Surrogate-model predictions

4H-SiC (P63mc), Be on C's site next to interstitial F | ML-predicted HSE06 | pair binding energy (Be_{C}¹⁻ + F_{i}¹⁺ -> (Be_{C}–F_{i})⁰, energy cost of separating the pair) 3.02 eV